Surrogate-model predictions for materials that may not exist (not first-principles results):

Task: estimate the ML-r2SCAN+rVV10 result for P6$_{3}$/mmc Mg(0001) grown on Pnma PtSi(011), fit 4.
Answer: work function of the film minus that of the substrate -1.2 eV

Task: estimate the ML-r2SCAN+rVV10 result for Pmn2$_{1}$ TaIrTe$_{4}$(001) grown on Cmcm HfGe$_{2}$(001).
Answer: work function of the film minus that of the substrate 0.2 eV

Task: estimate the ML-r2SCAN+rVV10 result for I4/mmm Pt$_{2}$Si(101) grown on C2/m Ta$_{2}$Te$_{3}$(20$\bar{1}$).
Answer: work function of the film minus that of the substrate 0.2 eV

Task: estimate the ML-r2SCAN+rVV10 result for P6/mmm HfB$_{2}$(0001) grown on Pm$\bar{3}$m LaMg(100).
Answer: work function of the film minus that of the substrate 3.5 eV

Task: estimate the ML-r2SCAN+rVV10 result for Pm$\bar{3}$m LaPd$_{3}$(100) grown on P6/mmm LaGa$_{2}$(10$\bar{1}$2), fit 4.
Answer: work function of the film minus that of the substrate 1.4 eV

Q: What does ML-r2SCAN+rVV10 give for R-3m B13C2(0001) on Pm-3n Nb3Pt(100)?
A: The work function of the film minus that of the substrate is 1.0 eV.

Q: What does ML-r2SCAN+rVV10 give for P63/mmc Hf(10-10) on P63/mcm Hf5Si3(0001)?
A: The work function of the film minus that of the substrate is 0.2 eV.

Q: What does ML-r2SCAN+rVV10 give for Im$\bar{3}$m Na(110) grown on I4/mcm Mo$_{2}$B(001)?
A: The work function of the film minus that of the substrate is -2.2 eV.

Task: estimate the ML-r2SCAN+rVV10 result for Pm$\bar{3}$m RuAl(110) grown on Pm$\bar{3}$m TiIr$_{3}$(100).
Answer: work function of the film minus that of the substrate -0.3 eV

Task: estimate the ML-r2SCAN+rVV10 result for Pm$\bar{3}$m LaPd$_{3}$(111) grown on Pm$\bar{3}$m SrTl(111).
Answer: work function of the film minus that of the substrate 0.2 eV

Task: estimate the ML-r2SCAN+rVV10 result for Fm-3m ZrN(100) on Fd-3m YRh2(111).
Answer: work function of the film minus that of the substrate -1.5 eV

Q: What does ML-r2SCAN+rVV10 give for R-3c LaCuO3(01-12) on Pm-3m MgPd(111)?
A: The work function of the film minus that of the substrate is 2.0 eV.

Task: estimate the ML-r2SCAN+rVV10 result for Fm$\bar{3}$m Pt(100) grown on Fd$\bar{3}$m TiTa(100) [bcc (100)].
Answer: work function of the film minus that of the substrate 2.0 eV

Q: What does ML-r2SCAN+rVV10 give for Fd$\bar{3}$m YPt$_{2}$(111) grown on P6$_{3}$/mcm Mn$_{5}$Ge$_{3}$(0001)?
A: The work function of the film minus that of the substrate is 0.3 eV.

Task: estimate the ML-r2SCAN+rVV10 result for Fm$\bar{3}$m ZrC(100) grown on P6$_{3}$/mmc NiSb(10$\bar{1}$0).
Answer: work function of the film minus that of the substrate -0.7 eV

Q: What does ML-r2SCAN+rVV10 give for P6$_{3}$/mmc NiAs(10$\bar{1}$0) grown on P6$_{3}$mc MoN(11$\bar{2}$0)?
A: The work function of the film minus that of the substrate is 1.0 eV.